Surrogate-model predictions (not first-principles results):

Calculations on AuSn (10-11) deposited on Pd3S (001) with ML-r2SCAN+rVV10 (remark: this method failed a lab check) yield a work of separation W_sep of 2.43 J/m².
Calculations on Fm-3m ZrO2(111) on F-43m BN(110) with ML-r2SCAN+rVV10 (remark: this method failed a lab check) yield a work of separation W_sep of 1.77 J/m².
With ML-r2SCAN+rVV10, we obtain for Cu3TaTe4 (110) deposited on SnO2 (100) (remark: this method failed a lab check) a work of separation W_sep of 0.67 J/m².
With ML-r2SCAN+rVV10, we obtain for Fe3Al2Si4 (001) deposited on PtGe2 (101), lattice match 2 (remark: this method failed a lab check) a work of separation W_sep of 2.98 J/m².
Calculations on P63mc CdSe(0001)A on F-43m AlAs(110) with ML-r2SCAN+rVV10 (remark: this method failed a lab check) yield a work of separation W_sep of 0.66 J/m².
Calculations on NdSF (001) deposited on Co2B (211) with ML-r2SCAN+rVV10 (remark: this method failed a lab check) yield a work of separation W_sep of 1.71 J/m².
Calculations on Ti8C5 (01-12) deposited on zinc-blende BN (100), lattice match 2 with ML-r2SCAN+rVV10 (remark: this method failed a lab check) yield a work of separation W_sep of 4.49 J/m².
Calculations on Nb6C5 (11-1) deposited on CaIn2P2 (0001), lattice match 2 with ML-r2SCAN+rVV10 (remark: this method failed a lab check) yield a work of separation W_sep of 2.37 J/m².
Calculations on AuZn (110) deposited on Ag (100) with ML-r2SCAN+rVV10 (remark: this method failed a lab check) yield a work of separation W_sep of 2.21 J/m².
With ML-r2SCAN+rVV10, we obtain for SrTiO3 (110) deposited on NbIr (101) (remark: this method failed a lab check) a work of separation W_sep of 2.37 J/m².
With ML-r2SCAN+rVV10, we obtain for F-43m ZnSe(110) on F-43m InP(100) (remark: this method failed a lab check) a work of separation W_sep of 0.80 J/m².
With ML-r2SCAN+rVV10, we obtain for MgAg (110) deposited on TiO2 (112) (I41/amd) (remark: this method failed a lab check) a work of separation W_sep of 1.19 J/m².
Calculations on TaN (11-20) (P-62m) deposited on AgAlO2 (10-10), lattice match 2 with ML-r2SCAN+rVV10 (remark: this method failed a lab check) yield a work of separation W_sep of 0.95 J/m².
Calculations on Ag2SiS3 (10-1) deposited on BP (110) with ML-r2SCAN+rVV10 (remark: this method failed a lab check) yield a work of separation W_sep of 0.85 J/m².
With ML-r2SCAN+rVV10, we obtain for ZnSnAs2 (101) deposited on cubic ZrO2 (111) (remark: this method failed a lab check) a work of separation W_sep of 0.51 J/m².
Calculations on CaMgC2O6 (10-14) deposited on trigonal Si3N4 (10-10) with ML-r2SCAN+rVV10 (remark: this method failed a lab check) yield a work of separation W_sep of 1.81 J/m².
With ML-r2SCAN+rVV10, we obtain for Ag (111) deposited on Ca3BiN (100) (remark: this method failed a lab check) a work of separation W_sep of 1.18 J/m².
Calculations on AgLaOS (001) deposited on NaLuS2 (10-14) with ML-r2SCAN+rVV10 (remark: this method failed a lab check) yield a work of separation W_sep of 1.10 J/m².
Calculations on Ag (111) deposited on MgTe2O5 (001) with ML-r2SCAN+rVV10 (remark: this method failed a lab check) yield a work of separation W_sep of 0.45 J/m².
Calculations on MgPSe3 (0001) deposited on LaSb (100) with ML-r2SCAN+rVV10 (remark: this method failed a lab check) yield a work of separation W_sep of 0.35 J/m².
With ML-r2SCAN+rVV10, we obtain for VRh3 (100) deposited on InGaN2 (100) [wurtzite (11-20)] (remark: this method failed a lab check) a work of separation W_sep of 3.54 J/m².
Calculations on KLuS2 (10-14) deposited on KPrS2 (10-14) with ML-r2SCAN+rVV10 (remark: this method failed a lab check) yield a work of separation W_sep of 1.06 J/m².
With ML-r2SCAN+rVV10, we obtain for P63/mcm Hf5Si3(0001) on P63/mmc BN(0001) (remark: this method failed a lab check) a work of separation W_sep of 0.63 J/m².
Calculations on GaSb (110) deposited on Ba2ZrS4 (001) with ML-r2SCAN+rVV10 (remark: this method failed a lab check) yield a work of separation W_sep of 0.37 J/m².